* tetragonal thallium uranate (001) surface (space group I4/mmm), from the bulk band edges: ML-DFT-HSE06 ionization potential 5.44 eV
* InNaOS (space group P4/nmm), (102) surface, from the bulk band edges: ML-DFT-HSE06 ionization potential 5.73 eV
* Ge2MnS4 (space group Cmc21), (100) surface, from the bulk band edges: ML-DFT-HSE06 ionization potential 5.88 eV
* tetragonal ordered Hg0.25Cd0.25Zn0.5S (102) surface (space group I-42m), from the bulk band edges: ML-r2SCAN+rVV10 ionization potential 6.16 eV
* Fe4P2NO13 (space group P-1), (10-2) surface, from the bulk band edges: ML-r2SCAN+U ionization potential 7.38 eV
* monoclinic PmPO4 (101) surface (space group P2_1/m), from the bulk band edges: ML-DFT-r2SCAN (remark: 4f levels left out) ionization potential 7.06 eV
* cubic Sn2MgUO6 (100) surface (space group Fm-3m), from the bulk band edges: ML-DFT-HSE06 ionization potential 5.59 eV
* Ni(BrO3)2 (space group P21), (100) surface, from the bulk band edges: ML-DFT-HSE06 ionization potential 8.86 eV